Estimated by a model fitted to DFT

bixbyite In2O3 (Ia-3), Mo_In-Cu_i complex | surrogate HSE06 | binding energy evaluated at the host's own trapped hole's level -2.09 eV
4H-SiC (P63mc), Pt on the C sublattice and the Ru_C substitutional defect on neighbouring sites | surrogate HSE06 (remark: shallow levels aren't counted) | transition level above valence band (+1/0) 1.97 eV
wurtzite GaN, zinc in place of one gallium atom beside rhenium on the gallium site | ML-predicted HSE06 (remark: shallow levels aren't counted) | transition level above valence band (+2/+1) 1.1 eV
zinc-blende GaAs, nearest-neighbor pair of substitutional Mo on the Ga sublattice and a Cu atom occupying a Ga site | ML-HSE06 (remark: shallow levels aren't counted) | 0/-1 thermodynamic level (from VBM) 0.65 eV
beta-Si3N4 (P63/m), Na on the Si sublattice with the V_Si defect as its nearest neighbour | ML-HSE06 (remark: shallow levels aren't counted) | location of ε(-2/-3) above the valence band edge 2.53 eV
2H-MoS2 (P63/mmc), substitutional Nb on the Mo site immediately neighbouring the Ga_Mo substitutional defect | ML-estimated HSE06 | fixed-charge binding energy for Ga_Mo(-2) + Nb_Mo(-1) → Ga_Mo–Nb_Mo(-3) -0.85 eV
diamond, 1NN complex of substitutional Ti on the C site with substitutional Sn on the C site | estimated HSE06 (remark: shallow levels aren't counted) | transition level above valence band (+2/+1) 0.29 eV
wurtzite ZnO (P63mc), I on O's site next to Se on O's site | estimated HSE06 | complex binding energy, I_O(+1) + Se_O(0) → I_O–Se_O(+1) 0.05 eV
α-quartz SiO2, Nb_Si-Fe_i complex | ML-estimated HSE06 (remark: shallow levels aren't counted) | transition level above valence band (0/-1) 6 eV
wurtzite AlN, Be_Al-Ni_i complex | estimated HSE06 (remark: shallow levels aren't counted) | transition level above valence band (+1/0) 2.07 eV
β-Ga2O3, I_O bound to a nearest-neighbour O vacancy carrying total charge +1 | surrogate HSE06 | rate-limiting migration barrier 3.86 eV
rock-salt MgO, tin on the magnesium site beside a Sc_Mg substitution | estimated HSE06 | binding energy (Fermi level at the conduction band's bottom) 0.84 eV